Estimated by a model fitted to DFT

Fm-3m HoS(100) on R-3m KBiS2(10-14) by surrogate r2SCAN+rVV10 (remark: this method failed a lab check: work of separation) => interfacial work of separation 0.8 J/m^2